Estimated by a model fitted to DFT

## Cmcm TiSi2(010)/Pm-3m ZrRu(100) interface
ML-estimated r²SCAN+rVV10 results
work of separation: 5.11 J m⁻²

## In(101) on a B-terminated YB2(0001) (aluminium diboride structure) substrate
ML-estimated r²SCAN+rVV10 results
remark: this method has passed no lab check, and failed one on pairs that react
work of separation: 2.43 J m⁻²

## P6_3/mmc Hf2S(0001)/I4/m Ta4N5(100) interface
ML-estimated r²SCAN+rVV10 results
work of separation: 3.81 J m⁻²

## Fm-3m NiSi2(111)/P4_2/nmc Nb4O5(201) interface
ML-estimated r²SCAN+rVV10 results
work of separation: 1.75 J m⁻²

## C2/m Pt3Si(11-1)/Fm-3m PaN(100) interface
ML-estimated r²SCAN+rVV10 results
work of separation: 3.48 J m⁻²

## Fm-3m Ca(100) on P42/mnm TaO2(110)
ML-estimated r²SCAN+rVV10 results
work of separation: 1.88 J m⁻²

## Fm-3m Fe3Al(110)/Fd-3m PrPt2(110) interface
ML-estimated r²SCAN+rVV10 results
work of separation: 3.46 J m⁻²

## Im-3m Ta(100) on P2/c ZnWO4(110)
ML-estimated r²SCAN+rVV10 results
remark: this method failed a lab check: work of separation
work of separation: 3.47 J m⁻²